Estimates for ideal, clean interfaces

With estimated r²SCAN+rVV10, we obtain for R-3m PtCoO2(0001) on P4/mmm MnPd(110) an ideal work of separation of 4.99 J/m².
Calculations on Ce(001) on NbB(010) (CrB structure) with estimated r²SCAN+rVV10 (remark: this method has passed no lab check, and failed one on pairs that react) yield an ideal work of separation of 3.52 J/m².
With estimated r²SCAN+rVV10, we obtain for palladium(110) with a tantalum dioxide (101) overlayer an ideal work of separation of 3.36 J/m².
Calculations on cobalt aluminide (110) with a palladium(110) overlayer with estimated r²SCAN+rVV10 yield an ideal work of separation of 4.28 J/m².